Estimates, from a fitted model

Each compound, then its ML-estimated optical dielectric constant
ErBiS3 = 9
RbFeS2O8 = 2.9
rhombohedral Ba2Ir3O8 (R-3m, No. 166) = 10
CsHg2I5 = 4.6
CsZnF3 (cesium trifluorozincate) = 2.2
Sr2TeO4 = 3.5
Cs0.99Rb0.01Cl = 2.6
Ge0.87Si0.13O2 = 2.9